Task: estimate the ML-r2SCAN result for Sm2S3 (space group Pnma) (at 300 K).
Answer: lattice thermal conductivity in 100 nm grains 2.14 W/(m K)

Task: estimate the ML-r²SCAN+rVV10 result for AgDyTe2 (space group P-421m) (at T = 300 K).
Answer: lattice thermal conductivity in 100 nm grains 0.79 W/(m K)